Estimated by a model fitted to DFT

{"compound": "ferroelectric orthorhombic HfO2", "system": "N_{O}–Cu_{i} center", "method": "ML-predicted HSE06", "complex binding energy (energy cost of separating the pair) for (N_{O}-Cu_{i}) (q = -2) formed from N_{O} (q = -1) + Cu_{i} (q = -1) [eV]": 0.27}
{"compound": "wurtzite GaN", "system": "Nb_{Ga}–O_{N} center", "method": "ML-predicted HSE06", "complex binding energy (energy cost of separating the pair) for (Nb_{Ga}-O_{N}) (q = +2) formed from Nb_{Ga} (q = +1) + O_{N} (q = +1) [eV]": -0.46}